Machine-learning estimates for real and hypothetical materials:

* Ti₄CN₃ in #12: ML-r²SCAN incompressibility 287 GPa
* WCo₃ in #187: ML-PBEsol ρ(300 K) 30 micro-ohm cm
* Ba₂MgGa₂P₄ in #12, Si(Ga): ML-r2SCAN with HSE06 band edges (remark: further charges may be stable) charge-state transition level (+1/0) referenced to the VBM 0.9 eV
* Sn₂As₆PbSe₁₂ in #166, V(Se)[0], Se-rich chemical potentials: ML-r2SCAN+rVV10 defect formation energy 1.2 eV
* YPd₃ in contact with F-terminated diamond(111): ML-r2SCAN with HSE06 band edges (remark: this method failed a lab check) Schottky barrier to the conduction band 0.5 eV
* ScPd₃(100)/LiNbO₂(0001): ML-r2SCAN+rVV10 with HSE06 band edges (remark: this method failed a lab check) Schottky barrier to the conduction band 2.1 eV
* VIr₃ in contact with InP(001): ML-r²SCAN γ_int 0.8 J m⁻²
* Eu₂FeAl₄Si₂(001) surface in #139: ML-RPBE H adsorption energy (RPBE) 0.3 eV
* Ca(ClO₄)₂ (calcium perchlorate) in #14: ML-r²SCAN mh* 10 m_0
* CsCu₂TaSe₄(100) surface in #40: ML-r²SCAN VBM depth below vacuum 4.0 eV
* Ge covered by amorphous Ho₀.₈Nd₀.₂O₁.₂₉N₀.₁₄: ML-r2SCAN with hybrid band edges (remark: a learned potential made the glass; this method failed a lab check; 4f levels left out) band offset CBM(Ho₀.₈Nd₀.₂O₁.₂₉N₀.₁₄) − CBM(Ge) 2.2 eV
* Ba₀.₅Ca₀.₅Zr₀.₅Hf₀.₅O₃/SrZr₀.₇₅Sn₀.₂₅O₃ heterostructure on PbTiO₃(001): an ML model of a dielectric-dependent hybrid + SOC (remark: this method failed a lab check) band offset VBM(Ba₀.₅Ca₀.₅Zr₀.₅Hf₀.₅O₃) − VBM(SrZr₀.₇₅Sn₀.₂₅O₃) 0.1 eV